Estimates for ideal, clean interfaces

1. PtSn (101̄1)/Ag₂GeS₃ (100) interface: ML-predicted r2SCAN+rVV10 (remark: this method failed a lab check: work of separation) work of separation per unit area 1.1 J m⁻²
2. PtS₂ (0001)/SrZn₂P₂ (0001) interface: ML-predicted r2SCAN+rVV10 work of separation per unit area 0.5 J m⁻²
3. BaNb₄O₆ (001)/Ba₃V₂O₈ (0001) interface: ML-predicted r2SCAN+rVV10 (remark: this method failed a lab check: work of separation) work of separation per unit area 0.8 J m⁻²
4. P21/m TiS3(10-1) on P42/mnm ZnF2(110): ML-predicted r2SCAN+rVV10 work of separation per unit area 0.4 J m⁻²
5. Ni (100)/c-BN (110) interface: ML-predicted r2SCAN+rVV10 (remark: this method failed a lab check: work of separation) work of separation per unit area 2.5 J m⁻²
6. Im-3m Cr(111) on P63/mmc AuSn(0001): ML-predicted r2SCAN+rVV10 work of separation per unit area 3.9 J m⁻²
7. Mg₂GeO₄ (110)/ZnGa₂O₄ (110) interface: ML-predicted r2SCAN+rVV10 work of separation per unit area 4.2 J m⁻²
8. Cs (100)/Fe (100) interface: ML-predicted r2SCAN+rVV10 work of separation per unit area 0.5 J m⁻²
9. monoclinic MoO₂ (010)/BeO (0001)A interface: ML-predicted r2SCAN+rVV10 (remark: this method failed a lab check: work of separation) work of separation per unit area 4 J m⁻²
10. NaCl (100)/Ba₃As₂O₈ (011̄2) interface: ML-predicted r2SCAN+rVV10 work of separation per unit area 0.5 J m⁻²
11. Ni₃B (001)/monoclinic HfO₂ (101̄) interface: ML-predicted r2SCAN+rVV10 (remark: this method failed a lab check: work of separation) work of separation per unit area 2.1 J m⁻²
12. Nb₅Ge₃ (110)/MnIr (110) interface: ML-predicted r2SCAN+rVV10 work of separation per unit area 4.3 J m⁻²